Estimates, from a fitted model

# ML-estimated Youngs modulus [GPa]; ML-estimated incompressibility [gigapascals]; ML-estimated thermal expansion coefficient [10⁻⁶ K⁻¹]; ML-estimated Debye temperature Θ_D [K]; ML-estimated volume per atom V₀ [Å³ per atom]
Ta0.83Fe2.17 (P63/mmc, no. 194), 270 220 8.9 390 12.81
Sr0.95Ca0.05, 14 12.4 23.3 150 55.3
Zr2C3, 340 212 7.5 690 12.10
Nb1.02Co11.98, 220 185 11.8 430 11.68
C4NScTi4, 420 227 8.7 850 10.72
Hf4NNbTi4 (Fm-3m, no. 225), 170 132 7.9 270 17.93
In5O12Y3, 180 163 8.6 460 13.42
Ta0.33Fe0.22In0.4275Ga0.0225, 180 144 10.5 290 17.76
La3TaTi2O11, 180 136 9.6 430 13.08
B7Co6, 360 280 9.3 720 7.82
P63/mmc Ti2Al0.95Ce0.05C, 260 140 8.4 690 14.04
Sr0.98K0.02Cu2O2, 73 81 14.1 290 14.81
BaCo2N4Sr4, 67 58 14.1 270 22.0
Tb0.9Gd0.1 (P63/mmc, no. 194), 56 40.6 10.8 170 31.7
Er0.667Yb0.667Lu0.4002Dy0.2668Si2O7, 190 151 3.6 480 12.67
ZrFe0.3Co1.7, 190 162 10.8 370 14.19
CaP2H12CCl2O11, 31 26.4 25.6 350 10.79
CoSi4Ti, 240 151 10.1 630 13.59
Ni0.92Mo0.08K, 18 16.3 32.1 160 32.6
Ni1.8Co0.2Mo3O8, 160 165 8.4 430 10.70
BaS3Sn, 68 53 13.8 270 24.7
Ca5Pd2, 35 33.2 22.9 220 30.1
Fm-3m Zr0.3Hf0.7C0.967, 430 234 7.1 590 12.87
Y0.08Tb0.92NiSb, 130 93 12.1 310 21.2